Neural-network predictions for real and hypothetical materials

When Ag5AlBr8 (I-4) is calculated with ML-r2SCAN meta-GGA, the effective mass of a hole (m*h) is 2.89 mₑ.

When AcCu2Al5 (Immm) is calculated with ML-r2SCAN meta-GGA, the intraband plasma frequency is 4.70 eV.

We ran ML-r2SCAN with HSE06 band edges on the ScSb/InGaP2(001) interface (remark: this method failed a lab check) and found that its n-type Schottky barrier is 0.72 eV.

When an OsZr gate on amorphous Al2O3 is calculated with ML-r2SCAN meta-GGA (remark: a learned potential made the glass; this method failed a lab check), the effective metal work function is 3.62 eV.

When AuLaCu2Si2 (P-3m1, #164) is calculated with ML-r2SCAN meta-GGA, the compression modulus is 115 GPa.

We ran ML-r2SCAN+rVV10 on I4/mmm TiAl3(001) on Fm-3m ZrN(100) (remark: this method failed a lab check) and found that its ideal work of separation is 2.29 J/m^2.

When Tl3Lu2Br9 (R-3c, #167) is calculated with ML-r2SCAN and r2SCAN+rVV10, the static dielectric constant κ is 12.9.

When a MnPt5As(110) slab (P4/mmm, #123) is calculated with ML-r2SCAN meta-GGA, the work function φ is 5.05 eV.

We ran ML-r2SCAN meta-GGA on a Mn28Ni2Pd8Pt21(110) slab (P4mm, #99) and found that its work function φ is 4.51 eV.

We ran ML-r2SCAN+rVV10 on amorphous SiTiZrOxNy (Si:Ti:Zr = 65:25:10, O:N = 65:35) (remark: a learned potential made the glass) and found that its mass density ρm is 3.24 g/cc.

When the La5Si3/H-terminated diamond(111) interface is calculated with ML-r2SCAN meta-GGA, the interfacial energy is -0.15 J/m^2.

We ran ML-r2SCAN meta-GGA on Gd3Si5 on AlN(10-10) and found that its interfacial energy is 1.55 J/m^2.

When a H interstitial defect (H_i) in ordered Ga0.5Al0.5Sb (I-42d, #122) (at the allowed chemical potentials that minimize its formation energy) is calculated with ML-r2SCAN+rVV10 with HSE06 band edges (remark: further charges may be stable), the formation energy (EF = Eg/2) is 1.71 eV.

When an isolated Si solute atom in Co (cobalt) (P6_3/mmc, #194) is calculated with ML-r2SCAN meta-GGA, the heat of solution with respect to the pure elemental solute is -1.01 eV.

When a Sr3InP3(001) slab (Cmce, #64) (from the bulk band edges) is calculated with ML-HSE06 hybrid DFT, the ionization potential is 3.61 eV.

When a crystalline Ta3Al gate on amorphous ZrO2 is calculated with ML-r2SCAN meta-GGA (remark: a learned potential made the glass; this method failed a lab check), the effective metal work function is 3.70 eV.